Q: What does ML-HSE06 hybrid DFT give for Bi7Ge8SbTe20 (space group P3m1)?
A: The electronic part of the relative permittivity (εel) is 26.7.

Q: What does ML-r2SCAN meta-GGA give for MgSi2O5 (space group P-62m)?
A: The electronic part of the relative permittivity (εel) is 2.32.

Q: What does ML-r2SCAN meta-GGA give for Cs12Lu16Ge3O34 (space group P21)?
A: The electronic part of the relative permittivity (εel) is 3.61.

Task: estimate the ML-HSE06 hybrid DFT result for Ca3As2Se8 (space group I41/a).
Answer: electronic part of the relative permittivity (εel) 7.12

Task: estimate the ML-HSE06, on the structure from r2SCAN+U result for Ca3Fe2Zr2RuO12 (space group P21/c).
Answer: electronic part of the relative permittivity (εel) 5.08

Q: What does ML-HSE06 hybrid DFT give for Mg2GeO4 (space group C2/m)?
A: The electronic part of the relative permittivity (εel) is 3.07.

Task: estimate the ML-HSE06, on the structure from r2SCAN+rVV10 result for CdGeTe9As7P (space group P-1).
Answer: HSE06 electronic dielectric constant 15.5

Task: estimate the ML-r2SCAN meta-GGA result for Be2HgTe3 (space group Cc).
Answer: electronic dielectric permittivity εel (r2SCAN meta-GGA) 8.5